Crystal & Symmetry & Method & Result \\
\hline
SnPdIrMg & F-43m & ML-r²SCAN, quasi-harmonic to first order & mean linear thermal expansion coefficient at 300 K from r2SCAN 15.0 ppm/K \\
Cr$_2$CoSeS$_3$ & Imm2 & ML-r²SCAN+rVV10 & mean linear CTE at 300 K 7.4 ppm/K \\
Li2IrAgH6 & P-3m1 & ML-r²SCAN, quasi-harmonic to first order & mean linear thermal expansion coefficient at 300 K from r2SCAN 27.9 ppm/K \\
InSc$_3$Zr$_3$S$_4$ & P6$_3$/mmc & ML-r²SCAN, quasi-harmonic to first order & mean linear thermal expansion coefficient at 300 K from r2SCAN 10.2 ppm/K \\
Cu2CdSiTe4 & I-42m & ML-r²SCAN+rVV10, quasi-harmonic to first order & mean linear thermal expansion coefficient at 300 K from r2SCAN 8.8 ppm/K \\
Al$_2$NiSc & Cmcm & ML-DFT (r2SCAN) & mean linear CTE at 300 K 10.0 ppm/K \\
RuNdSr$_2$O$_6$ & Pc & ML-r²SCAN+rVV10, quasi-harmonic to first order & mean linear thermal expansion coefficient at 300 K from r2SCAN 7.5 ppm/K \\
Zr3O & P-31c & ML-DFT (r2SCAN) & mean linear CTE at 300 K 7.2 ppm/K \\
FeZrSi$_2$ & Cmcm & ML-r²SCAN, quasi-harmonic to first order & mean linear thermal expansion coefficient at 300 K from r2SCAN 8.2 ppm/K \\
In$_2$Rh$_2$Ca & I4/mmm & ML-DFT (r2SCAN) & mean linear CTE at 300 K 11.9 ppm/K \\
WGaLaO$_6$ & P2$_1$/c & ML-r²SCAN, quasi-harmonic to first order & mean linear thermal expansion coefficient at 300 K from r2SCAN 6.8 ppm/K \\
BaCa2Y6O12 & P-6 & ML-r²SCAN, quasi-harmonic to first order & mean linear thermal expansion coefficient at 300 K from r2SCAN 10.3 ppm/K \\